Predictions of a model fitted to DFT for known or invented materials

- TiMg₃Hf₂N₆ [Pnma]: ML-r²SCAN refractive index n 2.83
- SiSnSe₃S [C2/c]: ML-HSE refractive index n 2.50
- MoY₂Ra₃O₉ [C2/c]: ML-HSE refractive index n 2.06
- MoBi₆O₁₂ [R-3]: ML-r2SCANh, of the electrons alone, at long wavelengths refractive index n 2.48
- AuEu₃O₆ [P-1]: ML-PBEsol+U refractive index n 2.45
- Cs5Ta2V3O10F10 [Cm]: ML-r2SCAN, of the electrons alone, at long wavelengths refractive index n 1.72
- LiBa₄CuO₁₀C₂ [I-42m]: ML-HSE refractive index n 1.84
- ReCsKH₉ [Pnma]: ML-HSE refractive index n 1.651
- PuScBa₂O₆ [Fm-3m]: ML-r2SCAN+U and HSE06 refractive index n 2.12
- EuCsBr₃ [Pnma]: ML-HSE refractive index n 1.68
- K₂P₃ [Fmmm]: ML-HSE refractive index n 2.20
- Al₂Ge₂O₇ [C2/m]: ML-HSE refractive index n 1.74
- PdF2 [Pa-3]: ML-HSE refractive index n 1.91
- RbOsO3N [Pnma]: ML-HSE refractive index n 1.655
- Mg₃CaGeN₄ [Cm]: ML-r2SCANh, of the electrons alone, at long wavelengths refractive index n 2.20
- Sr₃As₂ [P-3m1]: ML-r2SCAN and r2SCAN+rVV10 refractive index n 2.70
- SrAs₂Cl₁₂ [P-4m2]: ML-HSE refractive index n 1.72
- ScCa₂SbO₆ [R3]: ML-r²SCAN refractive index n 1.95
- InYGeSe₂S₂ [P2₁/c]: ML-r2SCAN and r2SCAN+rVV10 refractive index n 2.74
- MgCaAs₂O₇ [P-1]: ML-r2SCAN+U and HSE06 refractive index n 1.72
- Be₃BaGeSb₄ [Cm]: ML-r2SCAN, of the electrons alone, at long wavelengths refractive index n 3.88
- MnKRbCl₄ [P2₁/m]: ML-r2SCAN+U and HSE06 refractive index n 1.575
- CsAsF₆ [Fm-3m]: ML-HSE refractive index n 1.360
- KCdBr₃ [Cm]: ML-r2SCAN and r2SCAN+rVV10 refractive index n 1.81